Q: What does ML-r2SCAN with HSE06 band edges give for the point defect $\mathrm{Ge_{In}}$ in orthorhombic SrIn$_2$GeO$_6$ (Iba2, no. 45) (remark: further charges may be stable)?
A: The transition level above valence band (+1/0) is 3.2 eV.

Task: estimate the ML-DD-RSH-CAM result for the point defect $\mathrm{La_{Sr}}$ in monoclinic SrCuScSe$_3$ (P2$_1$/m, no. 11) (remark: further charges may be stable).
Answer: transition level above valence band (+1/0) 1.7 eV

Task: estimate the ML-r2SCAN with HSE06 band edges result for the point defect $\mathrm{Pt_{Si}}$ in trigonal SiO$_2$ (P3$_2$21, no. 154) (remark: further charges may be stable).
Answer: transition level above valence band (+1/0) 1.8 eV

Q: What does ML-HSE06 give for the point defect $\mathrm{Al_{Sn}}$ in cubic ZrNiSn (F$\bar{4}$3m, no. 216) (remark: further charges may be stable)?
A: The transition level above valence band (+1/0) is 0.0 eV.